Rough figures, taken from calculations and perturbed at random.

The approximate r2SCAN+rVV10 value of the work of separation W_sep for NiSi(001)/V3Si(100) is 3.55 J m-2.
The approximate r2SCAN+rVV10 number for the work of separation W_sep of R-3m Bi(0001) on Fm-3m HoS(100) is about 0.99 J m-2.
The predicted work of separation W_sep for Nb(110)/Sr-terminated SrZrO3(101) (orthorhombic perovskite structure) (remark: this method failed a lab check: a work of adhesion's change between two substrates), using approximate r2SCAN+rVV10, is about 1.05 J m-2.
Approximate r2SCAN+rVV10 work of separation W_sep for GeS(001)/SrZrN2(10-14): about 0.69 J m-2.
Approximate r2SCAN+rVV10 puts the work of separation W_sep for CuPN2(101)/ZnSe2(100) at 1.60 J m-2.
